A fitted model's guesses for real and hypothetical materials

We ran ML-r²SCAN on YSc3Ag4 (P-42m, tetragonal) (remark: without LO-TO splitting) and found that its highest phonon wavenumber at q = 0 (without LO–TO splitting) is 207 1/cm.
When KNaGdScS4 (P-1, triclinic) is calculated with ML-r²SCAN (remark: without LO-TO splitting), the highest phonon wavenumber at q = 0 (without LO–TO splitting) is 315 1/cm.
We ran ML-r2SCAN+rVV10 on Sr2BeZn2Cu4As6 (P21212) (remark: without LO-TO splitting) and found that its highest phonon wavenumber at q = 0 (without LO–TO splitting) is 427 1/cm.
When Sr10Sn2Ge3Se12O8 (P21/c) is calculated with ML-r²SCAN (remark: without LO-TO splitting), the highest phonon wavenumber at q = 0 (without LO–TO splitting) is 721 1/cm.